To the reader: each result here is what a machine-learned model estimates the named functional would give, not a calculation or measurement. Some random noise has been added.

Density functional theory with ML-HSE06 puts the pairing energy (positive means attraction) for neutral defects for a bismuth–niobium defect pair (Bi$_\text{Ge}$–Nb$_\text{Ge}$) in Ge at about 0.87 eV.
Property: segregation energy (final minus initial energy as the dopant leaves the semiconductor interior for the best interface site); system: Pd at an interstitial site where LaSi$_2$ (ThSi2 type) meets Ge(100) (remark: an idealized interface); ML-r2SCAN value: -2.8 eV.
Evaluating the dopant segregation energy (best interface site relative to the semiconductor interior, negative if the interface is preferred) for the Si_Ge substitutional defect in the interfacial region of Co/Ge(110) (remark: an idealized interface) with ML-r2SCAN gives -0.5 eV.
As for C occupying one Si site located at the Si(100)/TaSn$_2$ boundary (remark: an idealized interface), the segregation energy per atom (most stable interface position minus a position inside the semiconductor) with ML-r2SCAN comes out at about -0.35 eV.
Here the segregation energy (dopant energy at the best interface site minus that inside the semiconductor) for one Sc atom in an interstitial position at the interface between Mo$_3$Si and Si(110) (remark: an idealized interface) is given by ML-r2SCAN as -2.5 eV.
Note that the ML-r2SCAN work of separation (relaxed, with the impurity staying on whichever surface gives the lower energy) for Au(111) in contact with Ta-ended ε-Fe2N-structured Ta$_2$N(0001) across an interface containing O at 0.62 monolayer coverage (remark: not checked against measurements) is 0.6 J/m2.
Going by ML-HSE06, the defect binding energy (pair and separate parts all uncharged, positive means bound) for one Te atom in place of a host S atom as a nearest neighbour of one Ru atom adsorbed on the sheet in ML MoS$_2$ should be 0.3 eV.
The predicted relaxed separation energy per unit area for Fe2P-structured Pd$_2$Si(0001) covered first with 7.4e14 atoms/cm² of S and then with Ir(001) (remark: this method has passed no lab check, and failed one on pairs that react), using ML-r2SCAN+rVV10, is 1.1 J/m2.
The work of separation (relaxed, with the impurity staying on whichever surface gives the lower energy) obtained with ML-r2SCAN+rVV10 for W-ended tungsten carbide-structured WC(0001) covered first with 5.5e14 atoms/cm² of H and then with RuAl(110) (remark: this method has passed no lab check, and failed one on pairs that react) is 4.2 J/m2.
Next is C49-structured HfSi$_2$(101) coated with Al(111), with P at 11.4 atoms per nm² at the boundary (remark: this method has passed no lab check, and failed one on pairs that react), where ML-r2SCAN+rVV10 puts the work of separation after relaxation at about 1.4 J/m2.
Based on ML-HSE06, the complex binding energy (neutral pair from neutral constituents, isolated defects minus complex) for the complex formed by substitutional Pd and substitutional Mn (PdGe–MnGe) in α-germanium is estimated at 0.23 eV.
Note on the Hf_i defect placed at the RhO$_2$-on-SiGe(100) interface (remark: an idealized interface): interfacial segregation energy with ML-r2SCAN is about -3.44 eV.
The ML-HSE06 prediction for the binding energy of the complex (positive means attraction) for neutral pair from neutral constituents of a defect pair of Ca on the W site and an interstitial Hf atom (Ca<sub>W</sub>–Hf<sub>i</sub>) in 2H-tungsten diselenide is 2.0 eV.
